Estimated by a model fitted to DFT

- P6/mmm SrPd5(0001) on Pm-3m NbRh3(110): ML-r2SCAN+rVV10 work of separation W_sep 4.45 J/m²
- tetragonal Ba2HfS4 (001) on top of rhombohedral GaGeTe (0001): ML-r2SCAN+rVV10 work of separation W_sep 0.28 J/m²
- hexagonal Cd (10-10) on top of hexagonal Sr (10-11): ML-r2SCAN+rVV10 work of separation W_sep 1.41 J/m²
- hexagonal Ti2GaN (0001) on top of tetragonal Mo2N (100): ML-r2SCAN+rVV10 work of separation W_sep 4.73 J/m²
- F-43m CdSe(110) on F-43m GaP(110): ML-r2SCAN+rVV10 work of separation W_sep 0.5 J/m²
- tetragonal LaCuOSe (101) on top of orthorhombic SiS2 (100): ML-r2SCAN+rVV10 work of separation W_sep 0.26 J/m²
- interface between Ca (001) and NbN (001): ML-r2SCAN+rVV10 (remark: this method has passed no lab check, and failed one on pairs that react) work of separation W_sep 1.35 J/m²
- orthorhombic NiSb2 (101) on top of cubic ZrW2 (111): ML-r2SCAN+rVV10 work of separation W_sep 3.2 J/m²
- tetragonal Mo2B (101) on top of tetragonal MnPd (110): ML-r2SCAN+rVV10 work of separation W_sep 3.7 J/m²
- tetragonal Hf2Ge (101) on top of tetragonal AgGaS2 (101): ML-r2SCAN+rVV10 (remark: this method failed a lab check: work of separation) work of separation W_sep 1.98 J/m²
- orthorhombic Ag3AsS4 (010) on top of monoclinic Ag2ZnSiS4 (010): ML-r2SCAN+rVV10 work of separation W_sep 0.67 J/m²
- rhombohedral PtCoO2 (01-12) on top of tetragonal CdSnP2 (100): ML-r2SCAN+rVV10 (remark: this method failed a lab check: work of separation) work of separation W_sep 1.35 J/m²